Ti3MnRu2 in P4/mmm, #123 by ML-DFT-r2SCAN -> reflectance (633 nm) 56.2 %
ZrNb2Ru5B2 in Cmmm by ML-DFT-r2SCAN -> reflectance (633 nm) 56.7 %
Ca2PdPt4Sn3 in R-3m, #166 by ML-DFT-r2SCAN -> reflectance (633 nm) 60.0 %
VMnCr2 in P4/mmm, #123 by ML-DFT-r2SCAN -> reflectance (633 nm) 50.9 %